Rough figures, taken from calculations and perturbed at random

1. antiferrodistortive O3SrTi, H–La defect pair (H_i–La_Sr): approximate HSE (remark: sensitive to the host's soft mode; the perfect host can distort, which the reference lacks) complex binding energy (energy cost of separating the pair) for La_Sr (q = +1) + H_i (q = +1) → (La_Sr-H_i) (q = +2) -0.73 eV
2. h-BN [P63/mmc], B on N's site next to a vacancy of N: approximate HSE complex binding energy (energy cost of separating the pair) for B_N (q = 0) + V_N (q = 0) → (B_N-V_N) (q = 0) 2.44 eV
3. diamond-cubic Ge [Fd-3m, No. 227], Sb–Al defect pair (Sb_Ge–Al_Ge): approximate HSE complex binding energy (energy cost of separating the pair) for Al_Ge (q = -1) + Sb_Ge (q = +1) → (Al_Ge-Sb_Ge) (q = 0) 0.48 eV
4. monoclinic ZrO2 [P21/c], N on O's site next to Sr on Zr's site: approximate HSE complex binding energy (energy cost of separating the pair) for N_O (q = +4) + Sr_Zr (q = -1) → (N_O-Sr_Zr) (q = +3) 2.64 eV
5. β-Ga2O3 [C2/m, No. 12], Si–N defect pair (Si_Ga–N_O): approximate HSE complex binding energy (energy cost of separating the pair) for E_F = E_v + E_g/2 -0.35 eV
6. zinc-blende GaP [F-43m], Si on Ga's site next to a vacancy of Ga: approximate HSE (remark: Si_Ga–v_Ga can rearrange into a lower defect; v_Ga can rearrange into a lower defect) complex binding energy (energy cost of separating the pair) for p-type limit, E_F = E_v -0.07 eV
7. HfZrO4 [Pc], C on O's site next to Ti on Hf's site, an ordered alloy: approximate HSE (remark: the host may rearrange around C_O–Ti_Hf(+6); C_O–Ti_Hf(+6) may not be converged; the host may rearrange around C_O(+6); C_O(+6) may not be converged) complex binding energy (energy cost of separating the pair) for C_O (q = +6) + Ti_Hf (q = 0) → (C_O-Ti_Hf) (q = +6) 0.88 eV
8. GaInO4Zn [P2/m, No. 10], vacancy–N defect pair (V_Zn–N_O), an ordered alloy: approximate HSE (remark: N_O–v_Zn can rearrange into a lower defect) complex binding energy (energy cost of separating the pair) for N_O (q = 0) + V_Zn (q = -2) → (N_O-V_Zn) (q = -2) 0.15 eV
9. rhombohedral LaAlO3 [R-3c], Ca on La's site next to interstitial H: approximate HSE complex binding energy (energy cost of separating the pair) for Ca_La (q = -1) + H_i (q = -1) → (Ca_La-H_i) (q = -2) 0.27 eV
10. monoclinic HfO2 [P21/c, No. 14], S–Mg defect pair (S_O–Mg_Hf): approximate HSE (remark: Mg_Hf–S_O(+6) may not be converged; the host may rearrange around S_O(+6); S_O(+6) may not be converged) complex binding energy (energy cost of separating the pair) for Mg_Hf (q = 0) + S_O (q = +6) → (Mg_Hf-S_O) (q = +6) 3.85 eV
11. wurtzite OZn, vacancy–Ag defect pair (V_Zn–Ag_Zn): approximate HSE complex binding energy (energy cost of separating the pair) for E_F = E_v + E_g/2 0.54 eV
12. 2H-WSe2 [P63/mmc], O on Se's site next to Ta on W's site: approximate HSE complex binding energy (energy cost of separating the pair) for E_F = E_v + E_g/2 0.1 eV
13. cubic Sc2O3 [Ia-3], Si on Sc's site next to Zr on Sc's site: approximate HSE complex binding energy (energy cost of separating the pair) for n-type limit, E_F = E_c 0.02 eV
14. zinc-blende AsGa [F-43m, No. 216], vacancy–Be defect pair (V_Ga–Be_Ga): approximate HSE (remark: Be_Ga–v_Ga can rearrange into a lower defect; v_Ga can rearrange into a lower defect) complex binding energy (energy cost of separating the pair) for Be_Ga (q = -1) + V_Ga (q = -1) → (Be_Ga-V_Ga) (q = -2) -0.46 eV
15. c-Si, O–Te defect pair (O_i–Te_Si): approximate HSE complex binding energy (energy cost of separating the pair) for Te_Si (q = +2) + O_i (q = 0) → (Te_Si-O_i) (q = +2) 0.09 eV
16. wurtzite AlN [P63mc, No. 186], Si–B defect pair (Si_Al–B_Al): approximate HSE complex binding energy (energy cost of separating the pair) for neutral pair from neutral constituents 0.49 eV
17. sinoite (N2OSi2), H–F defect pair (H_i–F_O): approximate HSE (remark: the host may rearrange around F_O–H_i(0)) complex binding energy (energy cost of separating the pair) for F_O (q = +1) + H_i (q = -1) → (F_O-H_i) (q = 0) 2.92 eV
18. wurtzite GaN [P63mc, No. 186], vacancy–S defect pair (V_Ga–S_N): approximate HSE (remark: S_N–v_Ga can rearrange into a lower defect) complex binding energy (energy cost of separating the pair) for S_N (q = +1) + V_Ga (q = 0) → (S_N-V_Ga) (q = +1) 2.02 eV
19. sapphire (Al2O3), Zn–N defect pair (Zn_Al–N_O): approximate HSE complex binding energy (energy cost of separating the pair) for N_O (q = +2) + Zn_Al (q = 0) → (N_O-Zn_Al) (q = +2) 2.42 eV
20. zinc-blende Si0.5Ge0.5 [F-43m, No. 216], P–C defect pair (P_Ge–C_Si), an ordered alloy: approximate HSE (remark: C_Si–P_Ge(+1) can rearrange into a lower defect; C_Si(0) can rearrange into a lower defect) complex binding energy (energy cost of separating the pair) for C_Si (q = 0) + P_Ge (q = +1) → (C_Si-P_Ge) (q = +1) -0.44 eV
21. beta-Si3N4 [P63/m], Ge on Si's site next to interstitial H: approximate HSE complex binding energy (energy cost of separating the pair) for Ge_Si (q = 0) + H_i (q = -1) → (Ge_Si-H_i) (q = -1) 0.26 eV
22. cubic diamond (C), Si–N defect pair (Si_C–N_C): approximate HSE complex binding energy (energy cost of separating the pair) for neutral pair from neutral constituents 1.28 eV
23. cubic In2O3, vacancy–W defect pair (V_In–W_In): approximate HSE complex binding energy (energy cost of separating the pair) for neutral pair from neutral constituents 5.45 eV
24. 2H-MoS2, N–Cl defect pair (N_S–Cl_S): approximate HSE complex binding energy (energy cost of separating the pair) for E_F = E_v + E_g/2 0.89 eV